ML-r2SCAN gives Y5AuAl4 in P4/mmm an estimated band gap of 0.0 eV.
ML-r2SCAN gives ScYAgS3 in Pnma an estimated band gap of 0.0 eV.
ML-r²SCAN0 predicts that monoclinic AuAsOSe in P21, monoclinic has an estimated band gap of 3.7 eV.
ML-r2SCAN gives hexagonal Hf2Zr9Tl2Sn3C9 in P63/mmc, hexagonal an estimated band gap of 0.0 eV.